Machine-learning estimates, not calculations

compound  space group  system  functional  result
molybdenite (molybdenum disulfide)  P6<sub>3</sub>/mmc  Ti<sub>Mo</sub>–Li<sub>Mo</sub> complex  ML-predicted HSE06  complex binding energy (neutral pair from neutral constituents, isolated defects minus complex) 0.76 eV
wurtzite zinc oxide  P6<sub>3</sub>mc  Li<sub>i</sub>–Cl<sub>O</sub> complex  surrogate HSE06  complex binding energy (neutral pair from neutral constituents, isolated defects minus complex) -0.43 eV
m-hafnium oxide  -  O<sub>i</sub>–K<sub>i</sub> complex  surrogate HSE06  complex binding energy (E<sub>F</sub> at midgap, isolated defects minus complex) 0.99 eV
silicon-I  -  Zn<sub>Si</sub>–Be<sub>Si</sub> complex  ML-HSE06  complex binding energy (neutral pair from neutral constituents, isolated defects minus complex) 1.51 eV